Estimated by a model fitted to DFT

compound & symmetry & system & method & remark & result \\
\hline
β-Ga2O3 & - & B at a site normally held by Ga immediately neighbouring N occupying one O site & ML-predicted HSE06 & - & binding energy of the complex formed via B_Ga(0) + N_O(+3) → B_Ga–N_O(+3) 1.36 eV \\
Si & Fd-3m & Zr migration by the interstitial mechanism, diamond-cubic, charge +4 & estimated HSE06 & - & kinetic barrier to long-range diffusion 1.77 eV \\
hexagonal BN & - & Ge replacing a B atom paired with substitutional Li on the B sublattice & ML-HSE06 & shallow levels aren't counted & 0/-1 charge-state transition energy above the VBM 1.86 eV \\
β-Si3N4 & - & Y on the Si sublattice directly beside a single Al atom replacing Si & surrogate HSE06 & shallow levels aren't counted & (+1/0) level measured from the valence band maximum 0.14 eV \\
monoclinic HfO2 & - & complex of a sodium atom at an interstitial site and interstitial sodium & ML-HSE06 & - & energy released by the reaction Na_i(0) + Na_i(0) → Na_i–Na_i(0) 0.59 eV \\
fluorite CaF2 & - & Pd in interstitial configuration carrying total charge +1 & estimated r2SCAN & - & rate-limiting migration barrier 1.64 eV \\
alpha-quartz SiO2 & P3221 & Zr occupying one Si site and the C_i defect side by side & surrogate HSE06 & shallow levels aren't counted & transition level above valence band (-1/-2) 5.64 eV \\
CdTe & - & Re_Cd with a neighbouring V_Cd [0], zinc-blende & ML-estimated HSE06 & - & migration barrier 1.81 eV \\
baddeleyite (ZrO2) & - & Zr vacancy paired with La on the Zr sublattice at nearest-neighbour distance & ML-predicted HSE06 & - & binding energy (attraction positive) for La_Zr(-1) + v_Zr(-2) → La_Zr–v_Zr(-3) 0.65 eV \\
MgO & Fm-3m & mobile interstitial Se [+2], rock-salt & ML-predicted r2SCAN & - & activation energy for migration 1.18 eV \\
Hf0.5Zr0.5O2 in hafnia's polar orthorhombic form, with Hf and Zr in alternate (001) planes & - & complex of substitutional Si on the Zr sublattice and Sr at a Hf site & surrogate HSE06 & shallow levels aren't counted & thermodynamic charge transition level (0/-2) from the valence band 1.57 eV \\
zircon, ZrSiO4 & - & Al_Zr-Ca_Zr pair & ML-predicted HSE06 & shallow levels aren't counted & transition level above valence band (-2/-3) 1.73 eV \\
hexagonal La2O3 & - & indium in place of one lanthanum atom next to a missing oxygen atom & ML-estimated HSE06 & shallow levels aren't counted & position of the 0/-2 level above the VBM 4.71 eV \\
wurtzite AlN & - & P_Al-Se_N complex & estimated HSE06 & - & binding energy (positive if they attract) (P_Al(-2) + Se_N(0) + e⁻ → P_Al–Se_N(-3)) 2.38 eV \\
rutile GeO2 & - & interstitial Ni beside S on the O site & ML-predicted HSE06 & - & Fermi-level-dependent binding energy at mid-gap 0.34 eV \\
HfSiO4 & I41/amd & single Al atom replacing Si immediately neighbouring Re substituting for Hf & surrogate HSE06 & - & binding energy for all-neutral constituents 3.86 eV \\